ML-r2SCAN gives ZrMn₃Al₉Ag₃ (space group #12) a rigidity modulus of 62 GPa.
ML-r2SCAN predicts that Nd2Rh2Al (space group P4/mbm) has a rigidity modulus of 27.8 GPa.
ML-r2SCAN gives La₂Mg₅Zn₄Ga₄Ir₂ (space group #129) a rigidity modulus of 42.2 GPa.
ML-r2SCAN predicts that Pb₃GeO₅ (space group #4) has a rigidity modulus of 21.8 GPa.
ML-r2SCAN gives RbNa₂V₃Ga₂O₁₂ (space group #63) a rigidity modulus of 38.8 GPa.
ML-r2SCAN+rVV10 predicts that SrSi₂O₅ (space group #14) has a rigidity modulus of 40.6 GPa.
ML-r2SCAN gives ScPtGa₂ (space group #63) a rigidity modulus of 61 GPa.
ML-r2SCAN gives Al₉Mo₃C₃O₇ (space group #166) a rigidity modulus of 108 GPa.
ML-r2SCAN predicts that Sr₃InSn₂Hg₆ (space group #123) has a rigidity modulus of 14.9 GPa.
ML-r2SCAN gives Ca₃PdIn₂ (space group #123) a rigidity modulus of 21.6 GPa.
ML-r2SCAN+U predicts that La₃Mo₂O₁₀ (space group #1) has a rigidity modulus of 45.2 GPa.
ML-r2SCAN gives Ga11Sn3P3Ir7 (space group I-4m2) a rigidity modulus of 62 GPa.
ML-r2SCAN predicts that TiCr₂Ge₆ (space group #21) has a rigidity modulus of 85 GPa.
ML-r2SCAN+rVV10 gives Sc₃Zr₅Si₃P₅S₃₂Cl₂ (space group #1) a rigidity modulus of 11.3 GPa.
ML-r2SCAN gives Hf2TiNi3Zn3 (space group Pnma) a rigidity modulus of 46.7 GPa.
ML-r2SCAN gives Cs6Hf3NiB2Se12 (space group P21/m) a rigidity modulus of 11.1 GPa.
ML-r2SCAN gives HfNbNi₂ (space group #123) a rigidity modulus of 44.5 GPa.
ML-r2SCAN gives Mg3In6Rh5Au10 (space group I4/mmm) a rigidity modulus of 34.7 GPa.
ML-r2SCAN predicts that Mg₃ZrS₄ (space group #194) has a rigidity modulus of 64 GPa.
ML-r2SCAN+rVV10 predicts that ScNbSbSe₆ (space group #31) has a rigidity modulus of 17.3 GPa.
ML-r2SCAN gives CaSnBe₆Se₈ (space group #71) a rigidity modulus of 39.5 GPa.
ML-r2SCAN predicts that Ru₄Au₃Sn (space group #123) has a rigidity modulus of 59 GPa.
ML-r2SCAN+U predicts that ZnMg₃VO₅ (space group #160) has a rigidity modulus of 107 GPa.
ML-r2SCAN predicts that VTePdIO₁₀ (space group #3) has a rigidity modulus of 52 GPa.
ML-r2SCAN+rVV10 predicts that Ba₃GaGe₃ (space group #44) has a rigidity modulus of 25.0 GPa.
ML-r2SCAN predicts that TiSi₁₅C₁₆ (space group #217) has a rigidity modulus of 179 GPa.
ML-r2SCAN gives Al₂Zr₇ (space group #12) a rigidity modulus of 45.6 GPa.
ML-r2SCAN predicts that TaCoMo3Pd6Pt2Au3 (space group Amm2) has a rigidity modulus of 75 GPa.
ML-r2SCAN+rVV10 gives La5SiBe4 (space group I4/m) a rigidity modulus of 24.8 GPa.
ML-r2SCAN gives K2Mg2CdGe2H2F4 (space group P-1) a rigidity modulus of 18.7 GPa.
ML-r2SCAN predicts that Ca₂MnN₂ (space group #12) has a rigidity modulus of 50 GPa.
ML-r2SCAN predicts that Co3GaGe3 (space group C2) has a rigidity modulus of 85 GPa.